Machine-learning estimates, not calculations

* monoclinic HfO2 (P21/c), nearest-neighbor Hf_O–P_Hf pair: ML-hybrid DFT (HSE06) association energy for Hf_O^{-} + P_Hf^{2-} ⇌ (Hf_O-P_Hf)^{3-} (positive means attraction) 3.88 eV
* 4H-SiC (P63mc), C on Si's site next to Ti on Si's site: estimated hybrid DFT (HSE06) association energy for p-type limit, EF = Ev (positive means attraction) 0.07 eV
* alpha-quartz SiO2 (P3221), nearest-neighbor Ba_Si–Zr_Si pair: estimated hybrid DFT (HSE06) (remark: shallow levels aren't counted) transition level ε(2+/+) measured down from the CBM 7.26 eV